Wherever a method is named below, the value is a machine-learned estimate of what it would give, not a calculation or measurement. Some random noise has been added.

Applied to Ta at the Ge position adjacent to an Ag interstitial (Ta(Ge)–Ag(i)) in zinc-blende Si0.5Ge0.5 (ordered arrangement of the alloy atoms), ML-predicted HSE06 gives the E_b for neutral pair from neutral constituents (positive means attraction) as about 1.1 eV.
Method: ML-predicted HSE06; property: complex binding energy for neutral defects (positive if bound); structure: the W_i–Zr_Ge center in α-germanium; value: 1.99 eV.
The relaxed film-substrate work of separation that ML-predicted r2SCAN assigns to Zn(0001) on HfSi(111) (FeB structure) with an amount of fluorine equivalent to 3/4 ML trapped beneath the film (remark: not checked against measurements) is about 0.20 J/m².
Using ML-predicted r2SCAN, we find that the minimum segregation energy (interface minus semiconductor interior, at the most favourable site) for the Nb$_2$Se$_3$/Si(110) interface with the S_Si substitutional defect (remark: an idealized interface) is -2.1 eV.
If ML-predicted HSE06 is used for Mn on Sn's site next to interstitial Nb in alpha-SnO (P4/nmm), the resulting binding energy (isolated defects minus complex) for neutral pair from neutral constituents is about 1.6 eV.
ML-predicted r2SCAN puts the segregation energy (negative when the best interface site is more stable than a site inside the semiconductor) for the GdSi/Ge(001) heterointerface hosting one magnesium atom in place of a host Ge atom (remark: an idealized interface) at about -1.96 eV.
Q: What is the ML-predicted r2SCAN segregation energy for a single sulfur interstitial in the interfacial region of Nb$_3$Ge/SiGe(110) (remark: an idealized interface)? A: -2.9 eV.
For reference, the ML-predicted r2SCAN minimum segregation energy (interface minus semiconductor interior, at the most favourable site) for the B_Si substitutional defect sitting between the Ti$_3$Rh$_5$ film and the Si(110) surface (remark: an idealized interface) is about -0.9 eV.
Entry for the niobium interstitial at the plane of contact between IrO$_2$ and Si(001) (remark: an idealized interface): ML-predicted r2SCAN dopant segregation energy (positive if the dopant prefers the semiconductor interior to every interface site) = -2.02 eV.
In the case of the Y/Ge(111) interface with a single bismuth atom replacing Ge (remark: an idealized interface), the best-site segregation energy from ML-predicted r2SCAN is about -0.8 eV.
We consider the Pt/Si(111) interface with substitutional zinc (remark: an idealized interface), for which the ML-predicted r2SCAN solute segregation energy (energy with the dopant at its preferred interface site less that with it in the semiconductor) is -1.7 eV.
Estimated relaxed work of separation for the Cu(111)-on-LaGaO$_3$(100) (orthorhombic perovskite structure) interface carrying 0.55 ML of boron (remark: not checked against measurements) (ML-predicted r2SCAN): 1.5 J/m².
The work of separation (relaxed, with the impurity staying on whichever surface gives the lower energy) that ML-predicted r2SCAN assigns to V(110) on TeO$_2$(101) (paratellurite structure) with chlorine at a coverage of 1/2 ML where the two meet (remark: not checked against measurements) is 1.58 J/m².
Note on the (Bi_Sb–S_i) defect complex in GaSb: E_bind (neutral defects, energy released on pairing) with ML-predicted HSE06 is 0.3 eV.
Turning to an interface between Li and Ge(001) containing one silver atom in an interstitial position (remark: an idealized interface), the ML-predicted r2SCAN segregation energy amounts to -1.3 eV.
According to ML-predicted HSE06, the association energy (neutral defects, positive if bound) for the Mo-Sr pair (MoLa–SrLa) in rhombohedral LaAlO3 equals 0.8 eV.
The ML-predicted HSE06 result for the binding energy for neutral defects (> 0 is attractive) of Zr at an interstitial site adjacent to Nb at an interstitial site in zincblende InP is 0.8 eV.
